Estimates for ideal, clean interfaces

Formula, Method, Remark, Work of separation [J/m2]
P6/mmm ThNi2(0001) on F-43m BeS(100), ML-r2SCAN+rVV10, this method failed a lab check: work of separation, 2
La(001) on a rhombohedral perovskite-type LaAlO3(10−14) substrate, ML-r2SCAN+rVV10, this method failed a lab check: a work of adhesion's change between two substrates, 1.5
Ir(001) on a C49-type HfSi2(101) substrate, ML-r2SCAN+rVV10, "this method has passed no lab check, and failed one on pairs that react", 5.1
Zr(10-10) (P63/mmc) on a W(110) (Im-3m) substrate, ML-r2SCAN+rVV10, -, 4.9
Ru7B3(10-10) (P63mc) on a RbHoO2(10-14) (R-3m) substrate, ML-r2SCAN+rVV10, this method failed a lab check: work of separation, 1.6
YSe(100) (Fm-3m) on a HfIr3(100) (Pm-3m) substrate, ML-r2SCAN+rVV10, -, 3.6
Fe(110) on a tungsten carbide-type MoC(10−11) substrate, ML-r2SCAN+rVV10, "this method has passed no lab check, and failed one on pairs that react", 4.3
Zn2SnO4(101) (Imma) [spinel (111)] on a LaYO3(110) (Pnma) substrate, ML-r2SCAN+rVV10, -, 2
P21/m TaSe3(001) on P213 RuGe(100), ML-r2SCAN+rVV10, this method failed a lab check: work of separation, 1.4
NbN(100) (Fm-3m) on a LaCuOS(001) (P4/nmm) substrate, ML-r2SCAN+rVV10, this method failed a lab check: work of separation, 1.3
Fm-3m ThSe(100) on I4/mcm Co2B(110), ML-r2SCAN+rVV10, -, 3.2
Au(111) (Fm-3m) on a GaF3(0001) (R-3c) substrate, ML-r2SCAN+rVV10, this method failed a lab check: work of separation, 0.5
Ti2AlC(0001) (P63/mmc) on a Ta2C(01-11) (P-3m1) substrate, ML-r2SCAN+rVV10, -, 4.3
NbAs(001) (I41md) on a Ti2GaC(0001) (P63/mmc) substrate, ML-r2SCAN+rVV10, -, 4.2
TaGe2(10-10) (P6222) on a KErS2(10-14) (R-3m) substrate, ML-r2SCAN+rVV10, this method failed a lab check: work of separation, 1.1
Pnma GdScO3(100) on F-43m AgI(110), ML-r2SCAN+rVV10, -, 0.5
Hf3AlN(001) (Cmcm) on a LaTe(100) (Fm-3m) substrate, ML-r2SCAN+rVV10, -, 1.4
NbTe4(111) (P4/mcc) on a NbSe2(0001) (P63/mmc) substrate, ML-r2SCAN+rVV10, -, 0.3
Au(111) on a B-terminated aluminium diboride-type ScB2(11−21) substrate, ML-r2SCAN+rVV10, "this method has passed no lab check, and failed one on pairs that react", 2.9
Pm-3m FeNi3(111) on R3m MoS2(0001), ML-r2SCAN+rVV10, this method failed a lab check: work of separation, 1.4
NaRhO2(0001) (R-3m) on a GaN(0001)A (P63mc) substrate, ML-r2SCAN+rVV10, -, 1.5
Ti2O(0001) (P-3m1) on a PtSn(10-11) (P63/mmc) substrate, ML-r2SCAN+rVV10, -, 4.1
Sr3Ti2O7(001) (I4/mmm) on a BaAgP(10-10) (P63/mmc) substrate, ML-r2SCAN+rVV10, -, 0.6
ZnGa2Se4(100) (I-4) on a ZnS(110) (F-43m) substrate, ML-r2SCAN+rVV10, -, 0.2